Values estimated by a neural network (not first-principles results):

* AsAu$_2$K$_4$Zn (Amm2, no. 38): ML-r²SCAN + SOC conduction-band spin-splitting coefficient α 0.2355 eV Å
* C$_{14}$H$_{10}$CdW$_6$O$_6$ (C2/c, no. 15): ML-r²SCAN + SOC conduction-band spin-splitting coefficient α 0.0000 eV Å
* Sr6TeC6Se (Cmmm): ML-r²SCAN + SOC conduction-band spin-splitting coefficient α 0.0000 eV Å
* Ba$_2$Br$_6$Cd (P2$_1$/c, no. 14): ML-r²SCAN + SOC conduction-band spin-splitting coefficient α 0.0000 eV Å
* F$_2$O$_5$P$_2$Rb$_2$ (P$\bar{1}$, no. 2): ML-r²SCAN + SOC conduction-band spin-splitting coefficient α 0.0000 eV Å
* Cl$_6$HfLiNa (P$\bar{3}$1c, no. 163): ML-r²SCAN + SOC conduction-band spin-splitting coefficient α 0.0000 eV Å
* Br$_2$O$_5$Sc$_2$Sr$_3$ (I4/mmm, no. 139): ML-r²SCAN + SOC conduction-band spin-splitting coefficient α 0.0000 eV Å
* GeScSe$_3$Sn (Pnma, no. 62): ML-r²SCAN + SOC conduction-band spin-splitting coefficient α 0.0000 eV Å
* C8H12HgN2S2 (C2/c): ML-r²SCAN + SOC conduction-band spin-splitting coefficient α 0.0000 eV Å
* Ca$_2$LiP$_4$Tc (P2$_1$/m, no. 11): ML-r²SCAN + SOC conduction-band spin-splitting coefficient α 0.0000 eV Å
* Al$_4$Se$_3$ (Pnnm, no. 58): ML-r²SCAN + SOC conduction-band spin-splitting coefficient α 0.0000 eV Å
* Mg6YGa(BO3)6 (P1): ML-r²SCAN + SOC conduction-band spin-splitting coefficient α 0.0474 eV Å
* Ba2CeHfN4 (P2/m): ML-r²SCAN + SOC conduction-band spin-splitting coefficient α 0.0000 eV Å
* BrGaS (Pmn2$_1$, no. 31): ML-r²SCAN + SOC conduction-band spin-splitting coefficient α 0.1061 eV Å
* ordered Ba$_{0.8}$Ca$_{0.2}$H$_2$ (R$\bar{3}$m, no. 166): ML-r²SCAN + SOC conduction-band spin-splitting coefficient α 0.0000 eV Å
* chromium disulfide (CrS$_2$) (P6$_3$/mmc, no. 194): ML-r²SCAN + SOC conduction-band spin-splitting coefficient α 0.0000 eV Å
* CuPRbS$_2$Se (C2/m, no. 12): ML-r²SCAN + SOC conduction-band spin-splitting coefficient α 0.0000 eV Å
* Ca$_2$O$_8$Pt$_3$ (R$\bar{3}$m, no. 166): ML-r²SCAN + SOC conduction-band spin-splitting coefficient α 0.0000 eV Å
* BaSe$_{12}$Sn$_3$Sr$_2$Zn$_3$ (Fdd2, no. 43): ML-r²SCAN + SOC conduction-band spin-splitting coefficient α 0.0774 eV Å
* ClRa$_4$SbTe$_2$ (R3, no. 146): ML-r²SCAN + SOC conduction-band spin-splitting coefficient α 0.1026 eV Å
* I$_{11}$Rb (P$\bar{1}$, no. 2): ML-r²SCAN + SOC conduction-band spin-splitting coefficient α 0.0000 eV Å
* HgIn$_5$KRh$_2$S$_{12}$ (P$\bar{1}$, no. 2): ML-r²SCAN + SOC conduction-band spin-splitting coefficient α 0.0000 eV Å
* O$_9$Se$_2$Ta$_2$ (P2$_1$/c, no. 14): ML-r²SCAN + SOC conduction-band spin-splitting coefficient α 0.0000 eV Å
* As$_2$O$_9$Se$_2$ (P2$_1$/c, no. 14): ML-r²SCAN + SOC conduction-band spin-splitting coefficient α 0.0000 eV Å